Estimates, from a fitted model

# ML-estimated E_g [eV]; ML-estimated volume per atom [Å^3]; ML-estimated highest optical phonon frequency [wavenumbers]; ML-estimated melting temperature [K]; ML-estimated characteristic Debye temperature [kelvin]
Ga3Sb2.17P0.83 is 1.0 25.9 339 1054 303
Mg$_{4}$CeSiP$_{5}$ is 1.3 21.1 478 1656 386
CsBaTe0.08C0.92O3F (P-6m2) is 5.5 19.00 1469 1252 234
Ga$_{2}$NiSe$_{4}$ is 1.2 22.4 309 1215 215
BaZrSe$_{0.24}$S$_{2.76}$ is 1.7 25.1 413 1750 284
RbAsPbSe4 is 1.5 30.6 290 736 138
KAlFe$_{2}$O$_{5}$ is 2.2 12.76 837 1646 491
CsHf0.3W1.7O6 is 3.5 15.77 1003 1357 279
Pb$_{0.85}$Sn$_{0.15}$Te$_{0.55}$Se$_{0.35}$S$_{0.1}$ (Fm-3m, no. 225) is 0.17 30.7 78.1 1119 174
Mg0.38Zn0.62O is 4.1 11.90 603 2123 484
SrAl$_{2}$P$_{2}$ is 1.2 22.7 438 1829 426
Sm$_{3}$AgGeS$_{7}$ is 2.5 21.5 410 1509 279
K12Eu3Ta6PbS25 is 2.0 27.4 423 1341 198
Li$_{0.99}$Na$_{0.01}$LaS$_{4}$Si is 3.8 21.7 561 1369 303
Sm(NaS)3 is 3.2 23.5 286 1330 299
CaTe0.7Mo0.3O4 is 3.6 13.14 852 1632 402
V$_{4}$AgEuO$_{12}$ is 2.0 13.86 979 1275 352
K$_{0.2}$MnAg$_{1.8}$MoO$_{6}$ is 1.9 13.05 866 1059 261
Si0.5Ge0.5O2 (P3121) is 6.8 12.76 1087 1405 448
Ca$_{0.5}$Sr$_{0.5}$CuSF is 3.1 16.30 350 1437 354
AlSiAgSe$_{4}$ is 2.9 24.0 441 1110 227
Sr2ZnO1.94Te0.06Br2 is 3.4 20.6 498 1255 257
Bi$_{0.92}$La$_{0.08}$SI is 1.5 30.7 280 879 141
CuAs3 is 0.8 21.1 267 853 288
Gd2S0.9Se0.1O2 (P-3m1) is 4.3 17.25 472 2330 368
RbHo$_{3}$O$_{5}$ is 5.2 15.48 629 2264 359
Hf$_{0.9}$Zr$_{0.1}$NCl is 3.0 17.39 652 1692 263
K$_{2}$TiAg$_{2}$S$_{4}$ is 2.3 24.6 422 1163 224
Cd$_{0.92}$Ba$_{0.08}$S is 2.4 25.3 306 1544 211
KI$_{0.5}$Br$_{0.5}$ is 6.3 40.0 118 950 145
Mn$_{0.95}$Zn$_{0.05}$Cr$_{5}$O$_{8}$ is 2.9 10.33 684 2274 602
K$_{2.91}$Cs$_{0.09}$CoO$_{2}$ (Pnma, no. 62) is 1.5 21.5 547 1052 253